Rough figures, taken from calculations and perturbed at random

approximate DFT-HSE06 gives the nitrogen–vacancy complex (N_O–V_Sc) in cubic O₃Sc₂ (Ia-3) a binding energy (positive if they attract) (N_O(-1) + v_Sc(-3) → N_O–v_Sc(-4)) of -1.43 eV.
approximate DFT-HSE06 gives the vacancy–vacancy complex (V_Hf–V_O) in ferroelectric orthorhombic HfO₂ (remark: the host may rearrange around v_Hf–v_O(0); v_Hf(0) can rearrange into a lower defect; the host may rearrange around v_Hf(0); v_Hf can rearrange into a lower defect) a binding energy (positive if they attract) (between neutral defects) of 5.97 eV.